1. Si0.71875Ge0.28125/Ge on InP(001): ML-HSE06+SOC (remark: this method failed a lab check) Ec(Ge) - Ec(Si0.71875Ge0.28125) 0.3 eV
2. In0.25Al0.625Ga0.125Sb/InAs0.125P0.5625Sb0.3125 on InP(001): ML-HSE06+SOC (remark: this method failed a lab check) Ec(InAs0.125P0.5625Sb0.3125) - Ec(In0.25Al0.625Ga0.125Sb) -0.7 eV
3. AlP/GaAs0.75P0.125Sb0.125 (substrate: MgSe(001)): ML-HSE06+SOC (remark: this method failed a lab check) Ec(GaAs0.75P0.125Sb0.125) - Ec(AlP) 0.1 eV
4. In0.125Al0.3125Ga0.5625N/In0.0625Al0.6875Ga0.25N (substrate: GaN(0001)): ML-HSE06+SOC (remark: this method failed a lab check) Ec(In0.0625Al0.6875Ga0.25N) - Ec(In0.125Al0.3125Ga0.5625N) 0.6 eV
5. GaAs/Si (substrate: GaAs(001)): ML-HSE06+SOC (remark: this method failed a lab check) Ec(Si) - Ec(GaAs) -0.6 eV
6. Hg0.5625Zn0.3125Cd0.125S0.125Se0.875/In0.25Al0.4375Ga0.3125Sb (substrate: InAs(001)): ML-HSE06+SOC (remark: this method failed a lab check) Ec(In0.25Al0.4375Ga0.3125Sb) - Ec(Hg0.5625Zn0.3125Cd0.125S0.125Se0.875) 1.4 eV
7. In0.5Al0.125Ga0.375P/GaAs1−xPx (x = 0.3125) (substrate: In0.5Ga0.5P(001)): ML-HSE06+SOC (remark: this method failed a lab check) Ec(GaAs0.6875P0.3125) - Ec(In0.5Al0.125Ga0.375P) -0.1 eV
8. MgS/InxGa1−xAs (x = 0.5) (substrate: InP(001)): ML-HSE06+SOC (remark: this method failed a lab check) Ec(In0.5Ga0.5As) - Ec(MgS) -1.1 eV
9. GaP1−xSbx (x = 0.6875)/Al0.6875Ga0.3125As0.5Sb0.5 (substrate: AlP(001)): ML-HSE06+SOC (remark: this method failed a lab check) Ec(Al0.6875Ga0.3125As0.5Sb0.5) - Ec(GaP0.3125Sb0.6875) -0.1 eV
10. InP/Cd0.3125Mg0.6875S0.0625Se0.9375 (substrate: InP(001)): ML-HSE06+SOC (remark: this method failed a lab check) Ec(Cd0.3125Mg0.6875S0.0625Se0.9375) - Ec(InP) 0.4 eV
11. In0.5625Ga0.4375As0.25P0.75/ZnxCd1−xSe (x = 0.625) (substrate: InP(001)): ML-HSE06+SOC (remark: this method failed a lab check) Ec(Zn0.625Cd0.375Se) - Ec(In0.5625Ga0.4375As0.25P0.75) 0.0 eV
12. In0.375Ga0.625As0.5625Sb0.4375/AlxGa1−xSb (x = 0.5) (substrate: GaSb(001)): ML-HSE06+SOC (remark: this method failed a lab check) Ec(Al0.5Ga0.5Sb) - Ec(In0.375Ga0.625As0.5625Sb0.4375) 1.0 eV
13. InxGa1−xAs (x = 0.875)/ZnS1−xTex (x = 0.9375) (substrate: InAs(001)): ML-HSE06+SOC (remark: this method failed a lab check) Ec(ZnS0.0625Te0.9375) - Ec(In0.875Ga0.125As) 1.4 eV
14. InAs0.1875P0.8125/Hg0.25Cd0.75S0.9375Se0.0625 on InP(001): ML-HSE06+SOC (remark: this method failed a lab check) Ec(Hg0.25Cd0.75S0.9375Se0.0625) - Ec(InAs0.1875P0.8125) -0.4 eV
15. GaAs0.9375Sb0.0625/Si0.3125Ge0.6875 on Ge(001): ML-HSE06+SOC (remark: this method failed a lab check) Ec(Si0.3125Ge0.6875) - Ec(GaAs0.9375Sb0.0625) 0.0 eV
16. InxGa1−xSb (x = 0.125)/HgxCd1−xSe (x = 0.6875) (substrate: Zn0.5Cd0.5Se(001)): ML-HSE06+SOC (remark: this method failed a lab check) Ec(Hg0.6875Cd0.3125Se) - Ec(In0.125Ga0.875Sb) -1.3 eV
17. InP/InxGa1−xAs (x = 0.75) (substrate: Al0.0625Ga0.9375Sb(001)): ML-HSE06+SOC (remark: this method failed a lab check) Ec(In0.75Ga0.25As) - Ec(InP) -0.5 eV
18. AlAs0.625Sb0.375/In0.8125Al0.1875P on InP(001): ML-HSE06+SOC (remark: this method failed a lab check) Ec(In0.8125Al0.1875P) - Ec(AlAs0.625Sb0.375) -0.3 eV
19. InxGa1−xP (x = 0.5)/AlAs (substrate: In0.25Al0.75P(110)): ML-HSE06+SOC (remark: this method failed a lab check) Ec(AlAs) - Ec(In0.5Ga0.5P) -0.3 eV
20. InP/HgxCd1−xS (x = 0.1875) (substrate: InP(001)): ML-HSE06+SOC (remark: this method failed a lab check) Ec(Hg0.1875Cd0.8125S) - Ec(InP) -0.4 eV
21. In0.5Al0.25Ga0.25As/In0.6875Al0.0625Ga0.25As0.75P0.25 (substrate: InP(001)): ML-HSE06+SOC (remark: this method failed a lab check) Ec(In0.6875Al0.0625Ga0.25As0.75P0.25) - Ec(In0.5Al0.25Ga0.25As) -0.2 eV
22. Al0.1875Ga0.8125P0.875Sb0.125/Al0.75Ga0.25As0.6875Sb0.3125 on GaAs(001): ML-HSE06+SOC (remark: this method failed a lab check) Ec(Al0.75Ga0.25As0.6875Sb0.3125) - Ec(Al0.1875Ga0.8125P0.875Sb0.125) 0.1 eV
23. GaAs1−xPx (x = 0.5)/CdS1−xTex (x = 0.75) (substrate: Zn0.125Cd0.875Se(001)): ML-HSE06+SOC (remark: this method failed a lab check) Ec(CdS0.25Te0.75) - Ec(GaAs0.5P0.5) 0.1 eV
24. In0.3125Ga0.6875As0.75Sb0.25/AlP on In0.5Al0.5As(001): ML-HSE06+SOC (remark: this method failed a lab check) Ec(AlP) - Ec(In0.3125Ga0.6875As0.75Sb0.25) 0.1 eV